Estimates, from a fitted model

# ML-estimated melting point T_m [K]; ML-estimated thermal conductivity k [W/(cm K)]; ML-estimated elastic modulus [GPa]; ML-estimated Debye temperature Θ_D [kelvins]
EuCdGeO₄ 1555 0.0307 96 330
CdHg3Br5Cl3 544 0.00372 18.0 110
Ca₃Fe₂O₆ 1791 0.0466 148 470
Fm-3m Pt₀.₉₉₆₆Se₀.₉O₀.₁ 1317 0.0367 81 190
Zr2Ru 1798 0.194 88 260
Cmcm LaIn 1418 0.110 58 190
AlCuF₄ 982 0.0208 92 430
Cs₃YbCl₆ 1048 0.0082 22.0 150
Rb₃CeBr₆ 942 0.0065 17.3 130
Cs2W 648 0.0326 10.2 77
YCo 1379 0.139 89 290
Cu₅Sn 1097 0.73 129 310
KSeZrN 1595 0.0351 109 330
BaZn₃O₄ 1764 0.0295 114 370
Rh₂C₃ 1648 0.323 279 540
LaZn₃P₃InAs 1423 0.0199 95 300
Rb₃PrI₆ 882 0.00466 13.1 100
H2TiS3 708 0.0259 32.2 280
Cs₃PrBr₆ 1035 0.00462 15.7 110
Ga2NdSb2 1146 0.139 81 240
Ba₃Bi₂S₆ 1405 0.0070 54 210
GeHg₂ 473 0.118 35.4 120
MnCu₂Br₈ 497 0.0103 18.2 130
Mn0.2Zn0.8Ga2Se4 1323 0.0282 63 250